None of the values below was calculated or measured; each is a machine-learned estimate of what the named method would yield. Some random noise has been added.

Method: ML-predicted r²SCAN; property: best-site segregation energy (interface minus semiconductor interior); structure: substitutional bismuth on the Si site at the plane of contact between Pt7Cu and SiGe (110) (remark: an idealized interface); value: -0.9 eV.
Going by ML-predicted HSE, the binding energy of the complex for neutral defects (isolated defects minus complex) for a Ca–Zn defect pair (Ca$_\text{Si}$–Zn$_\text{i}$) in zinc-blende SiGe (F-43m, chemically ordered alloy) should be about 2.3 eV.
Our ML-predicted HSE estimate of the complex binding energy (> 0 is attractive) for neutral pair from neutral constituents for a complex of a C interstitial and a Mg atom occupying a Ge lattice site in zinc-blende Si$_{0.5}$Ge$_{0.5}$ (F-43m, an ordered alloy) is about 2.5 eV.
The short answer is that the ML-predicted HSE attachment energy (one extra neutral interstitial joining a neutral cluster, positive if bound) for an extra oxygen atom between lattice sites attached to a cluster of one Mg substituted next to a vacancy in α-Ge is about 2.0 eV.
The binding energy (positive if they attract) (between neutral defects) obtained with ML-predicted HSE for Cd on W's site next to Si on W's site in 2H-WS2 (P63/mmc) is 1.1 eV.
ML-predicted r²SCAN | Hf2Pd on Si (100) with an extra zinc atom between lattice sites at the interface (remark: an idealized interface) | interfacial segregation energy (energy at the preferred interface site, taking the semiconductor interior as zero) | about -2.2 eV
Within the ML-predicted HSE approximation, the E_bind (neutral pair from neutral constituents, > 0 is attractive) for the Co interstitial paired with the F interstitial in zincblende GaSb (F4̄3m, no. 216) takes the value about 0.7 eV.
ML-predicted HSE association energy (energy cost of separating the pair) for neutral pair from neutral constituents for the Cu_{Ge}-Zrᵢ complex in Ge: 2.5 eV.
The ML-predicted r²SCAN+rVV10 data give the relaxed separation work (lower of the values for leaving the impurity on the film or on the substrate) for a layer of Ba (110) on a substrate of Ta2C (01-11) (anti-CdI2 type) with aluminum at 7.9 atoms per nm² sandwiched between them (remark: this method has passed no lab check, and failed one on pairs that react) as about 1.81 J/m2.
When zirconium at an interstitial site attached to the vacancy-centred N3V cluster in α-germanium is treated with ML-predicted HSE, the neutral-interstitial binding energy is about 4.44 eV.
ML-predicted HSE predicts the total vacancy-dopant binding energy for the BZn3V cluster in silicon-I (remark: all defects neutral) to be 5.9 eV.
Modelling a layer of Cr (110) on a substrate of Sn-terminated Zr2SnC (0001) (211 MAX type) with a sheet density of 1.1e15 boron atoms per cm² sandwiched between them (remark: not checked against measurements) with ML-predicted r²SCAN, one finds that the relaxed work of separation is 1.8 J/m2.
Our ML-predicted HSE estimate of the Eb (neutral defects, energy cost of separating the pair) for the V_{Ga}–Nb_{Ga} center in gallium antimonide-I is about 0.8 eV.
Our ML-predicted r²SCAN estimate of the work of separation (relaxed, with the impurity staying on whichever surface gives the lower energy) for a film of Al3Sc (111) on AlF3 (01-12) (rhombohedral trifluoride type) with chlorine at 2/3 monolayer coverage at the interface (remark: not checked against measurements) is about 0.1 J/m2.
Using ML-predicted HSE, we find that the Eb (neutral pair from neutral constituents, isolated defects minus complex) for the Fe–Sn complex (Fe_i–Sn_Ge) in zinc-blende SiGe (an ordered alloy) is 0.58 eV.
For a system consisting of the NiAl (110)/SrO-terminated SrTiO3 (001) (cubic perovskite type) boundary decorated with 7.7 atoms of oxygen per square nanometre (remark: this method failed a lab check: a work of adhesion's change between two substrates), the ML-predicted r²SCAN+rVV10 work of separation is 1.7 J/m2.
Method: ML-predicted r²SCAN; property: relaxed separation work (lower of the values for leaving the impurity on the film or on the substrate); structure: Ni (111) deposited over 12.6 sulfur atoms per square nanometre on HfO2 (001) (baddeleyite structure) (remark: not checked against measurements); value: 0.0 J/m2.
The ML-predicted r²SCAN segregation energy (minimum dopant energy over interface sites minus its energy within the semiconductor) for an interface between NbAl3 and Si (100) containing a single zinc atom replacing Si (remark: an idealized interface) is -1.85 eV.
